{"compound": "FrAg2Hg6AtCl20", "space_group": "R-3", "method": "ML-r2SCAN+rVV10", "estimated band gap [eV]": 0.67}
{"compound": "ZnFeBP2O8(OH)2", "space_group": "C2/c", "method": "ML-r2SCAN+U", "estimated band gap [eV]": 2.84}
{"compound": "YHfTi2As2", "space_group": "I4mm", "method": "ML-r²SCAN", "estimated band gap [eV]": 0.00}
{"compound": "Li2Cr2[BO2(OH)]3(BO3)", "space_group": "P1", "method": "ML-r2SCAN+U", "estimated band gap [eV]": 0.56}
{"compound": "Sr2GaSbO6", "space_group": "I4/m", "method": "ML-r2SCAN+rVV10", "estimated band gap [eV]": 2.23}
{"compound": "K3SrHg2F9", "space_group": "P-3m1", "method": "ML-r²SCAN", "estimated band gap [eV]": 2.45}
{"compound": "ordered Sr0.875Ca0.125MgVF6", "space_group": "F222", "method": "ML-r2SCAN+U", "estimated band gap [eV]": 2.70}
{"compound": "BaHf3As2Ir", "space_group": "P-4m2", "method": "ML-r²SCAN", "estimated band gap [eV]": 0.00}
{"compound": "Ti2FeCo2Sb2", "space_group": "R3m", "method": "ML-r²SCAN", "estimated band gap [eV]": 0.05}
{"compound": "Ta2FeRuO5", "space_group": "Amm2", "method": "ML-r²SCAN", "estimated band gap [eV]": 0.00}
{"compound": "PZr6O12", "space_group": "R-3", "method": "ML-r²SCAN", "estimated band gap [eV]": 0.05}
{"compound": "KInS2", "space_group": "C2/c", "method": "ML-r2SCAN+rVV10", "estimated band gap [eV]": 2.59}
{"compound": "K3TaSe4", "space_group": "I-42m", "method": "ML-r²SCAN", "estimated band gap [eV]": 2.57}
{"compound": "W23Rh48Ge", "space_group": "Pm", "method": "ML-r²SCAN", "estimated band gap [eV]": 0.00}
{"compound": "Ti3NiGa3Ge2", "space_group": "P3m1", "method": "ML-r²SCAN", "estimated band gap [eV]": 0.00}
{"compound": "NaLi3Ti2S6", "space_group": "P31m", "method": "ML-r2SCAN+rVV10", "estimated band gap [eV]": 0.98}